| crystal | symmetry | system | theory | remark | midgap formation energy [eV] |
|---|---|---|---|---|---|
| Cd3Ga2P4 | C2/c | Cd on Ga's site, in the growth that favours it most | ML-r2SCAN with HSE06 band edges | further charges may be stable | 0.37 |
| Ga₂O₃ | C2/m, no. 12 | bromine-on-oxygen substitution (BrO), under the most favorable growth conditions for the defect | ML-r2SCAN with HSE06 band edges | further charges may be stable | 0.96 |
| Ag₂S₄SnZn | I4̄, no. 82 | antimony-on-tin substitution (SbSn), under the most favorable growth conditions for the defect | ML-r2SCAN with HSE06 band edges | further charges may be stable | 0.64 |
| Zn2VN3 | Cmc21 | interstitial Li, in the growth that favours it most | ML-r2SCAN with HSE06 band edges | further charges may be stable | 0.48 |
| AsCd₂Li₃Si | P4̄m2, no. 115 | antisite arsenic on the cadmium sublattice (AsCd), under the most favorable growth conditions for the defect | ML-r2SCAN with HSE06 band edges | further charges may be stable | 1.74 |
| LiMgRhH6 | P2 | Co on Mg's site, in the growth that favours it most | ML-r2SCAN with HSE06 band edges | further charges may be stable | 2.01 |
| Sc2GaAlTe6 | Pmn21 | Cr on Al's site, in the growth that favours it most | ML-r2SCAN+rVV10 with HSE06 band edges | further charges may be stable | 0.79 |
| Na2HPO3·5H2O | Pmn21 | interstitial Na, in the growth that favours it most | ML-r2SCAN with HSE06 band edges | further charges may be stable | 0.87 |